Formula; Symmetry; System; Theory; Remark; Result
ScAg5; C2/m; Ag and Sc on each other's sites, charge: 0; ML-r2SCAN; -; energy to exchange two nearby atoms 0.74 eV
CuAlCl4; P-42c; O on Cl's site; ML-r2SCAN with HSE06 band edges; further charges may be stable; transition level above valence band (+1/0) 0.53 eV